Formula	Symmetry	Functional	Result
tetragonal CdCu$_2$O$_4$	I4$_1$/a, tetragonal	ML-HSE06	high-frequency dielectric constant 7.39
MgBeSe2	I-42d	ML-HSE06	high-frequency dielectric constant 4.94
monoclinic Al$_6$Mg$_5$Te$_{14}$	P2$_1$/c, monoclinic	ML-HSE06	high-frequency dielectric constant 6.10
rhombohedral RuZn$_3$Se$_8$	R$\bar{3}$, rhombohedral	ML-HSE06	high-frequency dielectric constant 10.9
AlCrF6	R-3	ML-HSE06	high-frequency dielectric constant 2.22
orthorhombic ZnF$_2$	Pnma, orthorhombic	ML-r2SCAN	high-frequency dielectric constant 2.42
trigonal Zn$_{15}$SrS$_{16}$	P3m1, trigonal	ML-r2SCAN	high-frequency dielectric constant 5.37
orthorhombic BaBF$_5$	Pmn2$_1$, orthorhombic	ML-HSE06	high-frequency dielectric constant 2.03
trigonal WAc$_2$O$_6$	P321, trigonal	ML-r2SCAN	high-frequency dielectric constant 4.23
tetragonal Ga$_2$Ca$_3$O$_6$	I4/mmm, tetragonal	ML-r2SCAN	high-frequency dielectric constant 3.75
Ba2LaN2F	Pnma	ML-HSE06	high-frequency dielectric constant 5.15
orthorhombic MgBe$_3$Po$_4$	Cmce, orthorhombic	ML-r2SCAN	electronic dielectric permittivity ε$_{el}$ (r2SCAN meta-GGA) 8.1